These calculated values have been blurred a little, so none is exact.

Density functional theory with approximate r2SCAN puts the free energy of grain boundary segregation for C dissolved in Ni at 650 K at -0.70 eV.
The approximate r2SCAN value of the ΔE_seg (GaAs bulk → interface) for Be in place of Al or Ga at the interface of AlAs on GaAs(001) (0.78×10¹⁴ per cm²) is 0.06 eV.
According to approximate r2SCAN, the peak energy of the highest guest-atom jump for vacancy-mediated Na diffusion on the Zn sublattice in wurtzite OZn (P6₃mc, q=-3) (remark: The guest and the vacancy have formal charges of one sign, so they may repel, and be kept together only by the definition) equals about 0.50 eV.
Here the valence-band offset (GeS minus BaAl₂O₄) for GeS (100) on BaAl₂O₄ (0001) is given by approximate r2SCAN+rVV10 with HSE06 band edges as about 3.8 eV.
The short answer is that the approximate r2SCAN segregation energy relative to bulk silicon for F as an interstitial at the interface of Si0.5Ge0.5 on Si(001) (0.84×10¹⁴ per cm²) (remark: the alloy is an ordered stand-in) is about -0.02 eV.
Checked the approximate r2SCAN 3D migration energy barrier Em for Ni migration by the interstitial mechanism in GaP (F-43m, zinc-blende, charge 0) and got about 0.4 eV.
Next is Al hopping between interstitial positions in bulk 2H-MoS₂ (P6₃/mmc, q=+1), where approximate r2SCAN puts the migration energy in the (0 0 1) plane at about 1.15 eV.
The 3D migration energy barrier Em obtained with approximate HSE06 for Zn hopping between interstitial positions in bixbyite In₂O₃ (Ia3̄, q=+2) is 0.27 eV.
